Estimates, from a fitted model

ML-estimated Debye temperature [kelvins]:
Co<sub>3</sub>Sb<sub>5</sub>Zr, 330
LaNiPSe, 284
Pd<sub>2</sub>SZr<sub>4</sub>, 208
SrSn<sub>0.18</sub>Pb<sub>2.82</sub>, 136
AlCs, 128
AgSb, 164
GeNb<sub>2</sub>, 424
TiBCu2, 463
Al4ReSi3, 487
Ni<sub>3</sub>TeZn, 268
In<sub>7</sub>LaPt<sub>2</sub> [No. 139], 198
Er<sub>4</sub>Mg<sub>12</sub>Pt<sub>0.85</sub>Ni<sub>0.15</sub>, 279
IrNdSi<sub>2</sub>, 312
AuPtSm [No. 62], 201
NdCu3Nb4O12, 457
BIrV [No. 46], 419
AlAsBa, 281
CoGdGe<sub>2</sub>, 301
B<sub>2</sub>Te<sub>3</sub>, 188
BaZr<sub>0.9</sub>Fe<sub>0.1</sub>O<sub>3</sub>, 508
CeSiV, 266
Pb1.9Bi0.1Pd, 156
C<sub>7</sub>Cu<sub>3</sub>O<sub>7</sub>P<sub>2</sub> [No. 2], 284
Al<sub>2</sub>Ga [No. 191], 331
AsCoLaS, 318
GeH<sub>7</sub>NOSSi<sub>3</sub>, 275
GeCu<sub>2</sub>As<sub>1.7</sub>Sb<sub>0.3</sub>, 274
MgBO, 924
F<sub>2</sub>, 157
Ba<sub>3</sub>Ge<sub>3</sub>O<sub>12</sub>P<sub>2</sub>, 332
As<sub>2</sub>Co<sub>2</sub>Sm, 324
Tb<sub>0.75</sub>Er<sub>0.25</sub>Cu<sub>4</sub>Ag, 273